Crystal, Method, Result
P63mc BeO(10-10) on P42/ncm AuBr(001), ML-r²SCAN+rVV10 with HSE06 band edges, ΔEv (BeO relative to AuBr) -2.68 eV
Fm-3m PbTe(100) on P-3m1 Mg3Sb2(10-11), ML-r²SCAN+rVV10 with HSE06 band edges, ΔEv (PbTe relative to Mg3Sb2) -0.68 eV